Ca2CoF6 [P21/c, #14] was studied in ML-r²SCAN+U, where its maximum ω_LO(Γ) equals 512 cm-1.